Neural-network predictions for possibly hypothetical materials:

[ML-r2SCAN+rVV10] NdSe(100) [Fm-3m] on K2UO4(001) [I4/mmm] (remark: this method failed a lab check): ideal work of separation (W_sep) = 1.04 J/m²
[ML-r2SCAN+rVV10 with HSE06 band edges] chalcopyrite AgInTe2, In-on-Ag antisite defect, defect formation energy minimized over growth conditions (remark: further charges may be stable): defect formation energy at mid-gap = 0.67 eV
[ML-HSE06 + SOC] GaAs0.375P0.625/Si0.3125Ge0.6875 on GaAs0.8125Sb0.1875(110) (remark: this method failed a lab check): conduction band lineup (second layer measured from the first layer) = -0.18 eV
[ML-DFT (r2SCAN)] YNiAl2 (Cmcm, #63), Y/Ni site exchange, charge: 0: ΔE for site exchange of a nearby atom pair = 3.98 eV
[ML-r2SCAN+rVV10 with HSE06 band edges] Cu(111)–1L-GaS interface (remark: this method failed a lab check): electron injection barrier = 0.55 eV
[ML-DFT (r2SCAN)] La3PdAl2 (Pnma, #62), neutral La vacancy, La-rich conditions: formation enthalpy = 2.10 eV
[ML-r2SCAN+rVV10] InGaP2(112) [P-4m2] [zincblende (110)] on Zr5Te4(100) [I4/m], coincidence cell 2 (remark: this method failed a lab check): ideal work of separation (W_sep) = 0.64 J/m²
[ML-DFT (r2SCAN)] Pt (Fm-3m, #225), dilute Pd impurity: enthalpy of solution from the pure element = -0.21 eV
[ML-hybrid DFT (HSE06)] CsCr5S8 (R32, #155): high-frequency dielectric constant = 7.60
[ML-HSE06 + SOC] Ga0.4375In0.5625As–Ga0.625Al0.375As heterointerface, strained to In0.875Al0.125As (001) (remark: this method failed a lab check): conduction band lineup (second layer measured from the first layer) = 0.53 eV
[ML-DFT (r2SCAN)] ScTiPdPt (F-43m): bulk modulus K = 153 GPa
[ML-DFT (r2SCAN)] BaPt4In(100) surface (F-43m, #216): electron work function = 2.99 eV